Neural-network predictions for real and hypothetical materials (not simulated directly).

Sc2TiO5 (Cmcm), Sc vacancy; ML-r2SCAN with HSE06 band edges (remark: further charges may be stable); transition level above valence band (+1/0): 1.40 eV
Nd3S2At5 (Pnma); ML-r2SCAN+rVV10; formation energy: -1.73 eV/atom
(010)-oriented Ag2PoS3 surface (Cmc2_1); ML-r2SCAN+rVV10; surface energy: 0.38 J/m2
amorphous Sb68Ti32 oxide; ML-r2SCAN+rVV10 (remark: a learned potential made the glass); density: 5.24 g/cm³
(105)-oriented HIrBi4 surface (I4_1/a); ML-r2SCAN meta-GGA; work function: 3.93 eV
IrSc on a ZrO2 substrate; ML-r2SCAN meta-GGA (remark: a learned potential made the glass; this method failed a lab check); effective work function: 3.72 eV
amorphous Ta25.3Hf3.8O70.9; ML-r2SCAN+rVV10 (remark: a learned potential made the glass); density: 7.74 g/cm³
amorphous Mg57Al30Fe9Si4 oxide; ML-r2SCAN meta-GGA (remark: a learned potential made the glass); formation energy: -2.87 eV/atom
NVO4 (I41/amd), S on N's site; ML-r2SCAN with HSE06 band edges (remark: further charges may be stable); transition level above valence band (+1/0): 1.64 eV
Fe2ZrSi (Fm-3m), temperature: 300; ML-r2SCAN meta-GGA; mean lattice thermal conductivity with one isotope of each element at 300 K by the Boltzmann equation in r2SCAN: 37 W/(m K)
crystalline Ag3Ti on a HfO2 substrate, interfacial oxygen 2 nm⁻²; ML-r2SCAN meta-GGA (remark: a learned potential made the glass); unrelaxed work of separation: 2.96 J/m²
Fm-3m Ag(111) on Pm-3m TbHg(110), fit 2; ML-r2SCAN+rVV10 (remark: this method failed a lab check); work of separation: 2.16 J/m²